- Mg1 S1 Te1 Zn1 [R3m, #160]: ML-r²SCAN energy of formation -1.04 eV per atom
- CoPt on amorphous HfO2: ML-r²SCAN (remark: a learned potential made the glass) unrelaxed work of separation 1.79 J/m²
- C6 La1 N7 O5 Si13 [P-1, #2]: ML-r²SCAN electronic permittivity 4.30
- Ga1 Li2 Na1 [Fm-3m, #225], (111) surface: ML-r²SCAN work function 2.50 eV
- tetragonal CdZnTe2(112) [zincblende (110)] with a hexagonal Ta4AlC3(0001) overlayer: ML-r²SCAN+rVV10 with HSE06 band edges (remark: this method failed a lab check) electron barrier 0.13 eV
- TaGe2/β-Ga2O3(100) contact: ML-r²SCAN interface energy 1.56 J/m²
- melt-quenched amorphous Y0.38Zr0.34Hf0.28O1.041N0.513: ML-r²SCAN (remark: a learned potential made the glass) static dielectric constant 23.3
- two-layer MgAl2Te4: ML-r²SCAN+rVV10 (remark: this method failed a lab check) work of separation 0.226 J/m²
- NaBiO2 [Pbcm], (101) surface: ML-r²SCAN ionization potential 4.49 eV
- cubic InSb(110)/trigonal SiO2(10-11) heterointerface, coincidence cell 2: ML-r²SCAN+rVV10 with HSE06 band edges valence offset (film less substrate) 4.12 eV
- Rb2WO4 [C2/m], (001) surface, from the bulk band edges: ML-HSE06 ionization potential 7.61 eV
- a-ZrO2 in contact with InAlAs2: ML-r²SCAN with hybrid band edges (remark: a learned potential made the glass; this method failed a lab check) electron barrier 1.28 eV
- a-ZrO2 with a crystalline HfAlN2 metal gate: ML-r²SCAN (remark: a learned potential made the glass) unrelaxed work of separation 3.55 J/m²
- melt-quenched amorphous Sb4Te68Se28 (at.%): ML-r²SCAN+rVV10 (remark: a learned potential made the glass) formation energy 0.09 eV/atom
- Ba3 Nb2 O15 Ru2 Tm2 [P-4, #81]: ML-r²SCAN mean electron mass 6.0 electron masses
- melt-quenched amorphous (SnO2)0.57(ZnO)0.311(MgO)0.083(Nb2O5)0.036: ML-r²SCAN+rVV10 (remark: a learned potential made the glass) Young's modulus 118 GPa
- In1 P1 Se1 Zn1 [R3m, #160], neutral Va_Se, Se-rich: ML-r²SCAN+rVV10 defect formation energy 3.32 eV
- ordered GaSb0.5P0.5 [I-42d, #122], Sb_Ga + Ga_Sb antisite pair, charge: 0: ML-r²SCAN energy to exchange two nearby atoms 2.54 eV
- Al1 Cr3 Mn2 S8 [R-3m, #166]: ML-r²SCAN bulk modulus 90 GPa
- Al2 O5 W1 [C2, #5], (20-1) surface: ML-r²SCAN surface energy 1.52 J/m²
- PbGeO3/LaAlxSc1−xO3 (x = 0.5) heterojunction grown on Ba0.5Ca0.5Sn0.75Ti0.25O3(001): an ML model of a dielectric-dependent hybrid+SOC (remark: this method failed a lab check) electron barrier from the first layer into the second 3.95 eV
- Ba1 O4 Zn3 [Cm, #8], at a temperature of 300 K: ML-r²SCAN isotopically pure lattice thermal conductivity 3.4 W/(m K)
- melt-quenched amorphous Si19Se74S7 (at.%): ML-r²SCAN+D3 (remark: a learned potential made the glass) estimated gap without tail states 1.97 eV
- B1 Ba1 Na1 Se3 [C2/m, #12], temperature: 300: ML-r²SCAN+rVV10 mean lattice thermal conductivity with one isotope of each element at 300 K by the Boltzmann equation in r2SCAN 0.66 W/(m K)